These calculated values have been blurred a little, so none is exact

formula & space group & system & functional & remark & result \\
\hline
HfO2 & Pca21 & Al on Hf's site next to Mg on Hf's site & approximate HSE & the host may rearrange around Al_Hf–Mg_Hf(0); the host may rearrange around Mg_Hf(0) & binding energy (positive if they attract) (Al_Hf(0) + Mg_Hf(0) → Al_Hf–Mg_Hf(0)) 1.06 eV \\
beta-Ga2O3 & C2/m & C on O's site next to Fe on Ga's site & approximate HSE & - & binding energy (positive if they attract) (C_O(+3) + Fe_Ga(0) → C_O–Fe_Ga(+3)) 0.85 eV \\
HfO$_4$Zr & Pc, no. 7 & Si$_{\mathrm{Hf}}$-Si$_{\mathrm{Hf}}$, ordered arrangement of the alloy atoms & approximate HSE & - & binding energy (positive if they attract) (Si_Hf(0) + Si_Hf(+1) → Si_Hf–Si_Hf(+1)) 1.01 eV \\
diamond cubic Si & - & Se$_{\mathrm{Si}}$-Si$_{\mathrm{i}}$ & approximate HSE & Se_Si–Si_i(0) has rearranged away from the named sites & binding energy (positive if they attract) (Se_Si(0) + Si_i(0) → Se_Si–Si_i(0)) 3.35 eV \\
alpha-quartz O$_2$Si & - & C$_{\mathrm{O}}$-Ge$_{\mathrm{Si}}$ & approximate HSE & C_O–Ge_Si(+3) can rearrange into a lower defect; C_O–Ge_Si(+3) has rearranged away from the named sites; C_O–Ge_Si(+3) may not be converged; C_O–Ge_Si can rearrange into a lower defect; the host may rearrange around C_O–Ge_Si(+3) & binding energy (positive if they attract) (Fermi level at the valence band's top) 2.17 eV \\
diamond-cubic Ge & - & As$_{\mathrm{Ge}}$-O$_{\mathrm{i}}$ & approximate HSE & - & binding energy (positive if they attract) (between neutral defects) -0.04 eV \\
4H-CSi & - & Ga$_{\mathrm{Si}}$-Ge$_{\mathrm{Si}}$ & approximate HSE & - & binding energy (positive if they attract) (between neutral defects) 0.39 eV \\
alpha-Al2O3 & R-3c & C on O's site next to Hf on Al's site & approximate HSE & C_O–Hf_Al(+5) may not be converged; the host may rearrange around C_O–Hf_Al(+5); C_O(+4) may not be converged & binding energy (positive if they attract) (C_O(+4) + Hf_Al(+1) → C_O–Hf_Al(+5)) -0.87 eV \\